According to ML-r2SCAN shifted to the HSE06 gap, C2H6ClN5O4 (P-1, triclinic) has a photovoltaic efficiency limit of a 0.5 μm film from direct optical transitions of 0.0 %.
At the ML-r2SCAN+U shifted to the HSE06 gap level, Sr2ZnNi2(MgO4)4 (P1, triclinic) shows a photovoltaic efficiency limit of a 0.5 μm film from direct optical transitions of 11.3 %.
At the ML-r2SCAN shifted to the HSE06 gap level, Zr3TiO8 (I-42m) shows a photovoltaic efficiency limit of a 0.5 μm film from direct optical transitions of 0.0 %.
At the ML-r2SCAN+rVV10 shifted to the HSE06 gap level, Cs6AgF5 (C2/m, monoclinic) shows a photovoltaic efficiency limit of a 0.5 μm film from direct optical transitions of 1.0 %.
According to ML-r2SCAN shifted to the HSE06 gap, SrMgH4 (P-6m2, hexagonal) has a photovoltaic efficiency limit of a 0.5 μm film from direct optical transitions of 0.0 %.
At the ML-r2SCAN shifted to the HSE06 gap level, FrTlGa2Ag4F12 (R-3, rhombohedral) shows a photovoltaic efficiency limit of a 0.5 μm film from direct optical transitions of 0.0 %.
At the ML-r2SCAN shifted to the HSE06 gap level, Ga2SnAsRuSe3 (I212121) shows a photovoltaic efficiency limit of a 0.5 μm film from direct optical transitions of 22.8 %.
At the ML-r2SCAN shifted to the HSE06 gap + SOC level, Na3Pb2P7O21 (P-1, triclinic) shows a photovoltaic efficiency limit of a 0.5 μm film from direct optical transitions of 0.0 %.
At the ML-r2SCAN shifted to the HSE06 gap level, Sr2Hf7O16 (C2/m, monoclinic) shows a photovoltaic efficiency limit of a 0.5 μm film from direct optical transitions of 0.0 %.
At the ML-r2SCAN+rVV10 shifted to the HSE06 gap level, C16H22N8O (C2, monoclinic) shows a photovoltaic efficiency limit of a 0.5 μm film from direct optical transitions of 0.1 %.
At the ML-r2SCAN+rVV10 shifted to the HSE06 gap level, SrPaBr6 (C2/c, monoclinic) shows a photovoltaic efficiency limit of a 0.5 μm film from direct optical transitions of 0.2 %.
According to ML-r2SCAN+U shifted to the HSE06 gap, NiSO2 (P-1, triclinic) has a photovoltaic efficiency limit of a 0.5 μm film from direct optical transitions of 8.0 %.
According to ML-r2SCAN+U shifted to the HSE06 gap, K2La2Ti3O10 (I4/mmm, tetragonal) has a photovoltaic efficiency limit of a 0.5 μm film from direct optical transitions of 0.0 %.
According to ML-r2SCAN+rVV10 shifted to the HSE06 gap, Sr3CdUSe6 (R-3c, rhombohedral) has a photovoltaic efficiency limit of a 0.5 μm film from direct optical transitions of 9.6 %.
According to ML-r2SCAN shifted to the HSE06 gap, La7PrN4Cl12 (Ibam, orthorhombic) has a photovoltaic efficiency limit of a 0.5 μm film from direct optical transitions of 0.0 %.
According to ML-r2SCAN+rVV10 shifted to the HSE06 gap, NaY2InS4 (R-3m, rhombohedral) has a photovoltaic efficiency limit of a 0.5 μm film from direct optical transitions of 3.6 %.
At the ML-r2SCAN+rVV10 shifted to the HSE06 gap level, CsLaMgBr6 (P-31c, trigonal) shows a photovoltaic efficiency limit of a 0.5 μm film from direct optical transitions of 0.0 %.
According to ML-r2SCAN+U shifted to the HSE06 gap, Sr2CrTa2O8 (P-1, triclinic) has a photovoltaic efficiency limit of a 0.5 μm film from direct optical transitions of 1.0 %.
At the ML-r2SCAN shifted to the HSE06 gap level, Na3Ca2TaSe6 (C2/m, monoclinic) shows a photovoltaic efficiency limit of a 0.5 μm film from direct optical transitions of 24.3 %.
According to ML-r2SCAN+U shifted to the HSE06 gap, Zn3Sc4Cr2O12 (P-1) has a photovoltaic efficiency limit of a 0.5 μm film from direct optical transitions of 0.0 %.
At the ML-r2SCAN+rVV10 shifted to the HSE06 gap level, Pr12H16N2O12 (P-1, triclinic) shows a photovoltaic efficiency limit of a 0.5 μm film from direct optical transitions of 0.4 %.
At the ML-r2SCAN+rVV10 shifted to the HSE06 gap level, C16H14SiN6Tl (P2_1, monoclinic) shows a photovoltaic efficiency limit of a 0.5 μm film from direct optical transitions of 1.1 %.
According to ML-r2SCAN shifted to the HSE06 gap, Sr2ThMgS5 (Cmc21) has a photovoltaic efficiency limit of a 0.5 μm film from direct optical transitions of 1.8 %.
At the ML-r2SCAN shifted to the HSE06 gap level, Na3OAt (R3c) shows a photovoltaic efficiency limit of a 0.5 μm film from direct optical transitions of 8.6 %.
At the ML-r2SCAN+rVV10 shifted to the HSE06 gap level, P18H28N2Si2 (P-1, triclinic) shows a photovoltaic efficiency limit of a 0.5 μm film from direct optical transitions of 1.2 %.
At the ML-r2SCAN+U+rVV10 shifted to the HSE06 gap level, GaSeBr7 (Pc, monoclinic) shows a photovoltaic efficiency limit of a 0.5 μm film from direct optical transitions of 3.4 %.
At the ML-r2SCAN+U shifted to the HSE06 gap level, CdCoF5 (Immm) shows a photovoltaic efficiency limit of a 0.5 μm film from direct optical transitions of 0.0 %.
At the ML-r2SCAN+rVV10 shifted to the HSE06 gap level, MgPtCl6 (P-31c, trigonal) shows a photovoltaic efficiency limit of a 0.5 μm film from direct optical transitions of 1.1 %.
According to ML-r2SCAN+rVV10 shifted to the HSE06 gap, B10H14Cl2N2O2Pd (P-1, triclinic) has a photovoltaic efficiency limit of a 0.5 μm film from direct optical transitions of 0.2 %.
According to ML-r2SCAN+rVV10 shifted to the HSE06 gap, KAmGeS4 (P2_1, monoclinic) has a photovoltaic efficiency limit of a 0.5 μm film from direct optical transitions of 19.3 %.
At the ML-r2SCAN+rVV10 shifted to the HSE06 gap level, NaTlZnSI4O16 (P1, triclinic) shows a photovoltaic efficiency limit of a 0.5 μm film from direct optical transitions of 0.1 %.
According to ML-r2SCAN+rVV10 shifted to the HSE06 gap, CoOs(NH3)6(SCN)6 (P-1, triclinic) has a photovoltaic efficiency limit of a 0.5 μm film from direct optical transitions of 4.9 %.